- AgB4OsP3Pd in C2/m: ML-DFT-r2SCAN vibrational free energy at 50 K 72.1 meV/atom
- IrPd2Y4 in P6/mmm: ML-DFT-r2SCAN elastic constant C11 125 GPa